We used a machine-learned model to estimate what the named method would give for every value below; these are not calculations or measurements. Some random noise has been added.

For a system consisting of Sb substituting for Si at the boundary between Si(001) and a film of RhGa (relaxed from COD 1540930) (remark: an idealized interface), the ML-estimated r2SCAN interfacial segregation energy (energy at the preferred interface site, taking the semiconductor interior as zero) is -0.59 eV.
When a vacancy whose nearest neighbours include one B and one As in germanium is treated with ML-estimated HSE06, the total binding energy (energy released on assembling the neutral cluster from isolated neutral defects) is about 1.8 eV.
Estimated relaxed interfacial work of separation for the CuPd(110)/delafossite-type PdCoO2(01-12) interface after the addition of F at 7.7 atoms per nm² (remark: not checked against measurements) (ML-estimated r2SCAN): 1.3 J/m2.
For the relaxed separation work (lower of the values for leaving the impurity on the film or on the substrate) for the Nb(110)/HfSiO4(101) (zircon structure) interface after the addition of 9.7 Mn atoms per square nanometre (remark: this method failed a lab check: a work of adhesion's change between two substrates), the ML-estimated r2SCAN+rVV10 value is about 2.31 J/m2.
What does ML-estimated r2SCAN+rVV10 give for the relaxed separation energy per unit area of Ni(111) on rutile-type RuO2(110) with 0.40 ML of Cl where the two meet (remark: this method has passed no lab check, and failed one on pairs that react)? about 0.3 J/m².
